Learned estimates of DFT results for known or invented materials.

ML-r²SCAN+U predicts that SrMgTi4ZnCoO12 (No. 13) has an effective mass of holes of 17.0 m_0.

ML-r²SCAN+U predicts that Mn2Be3O8 (No. 2) has an effective mass of holes of 5.4 m_0.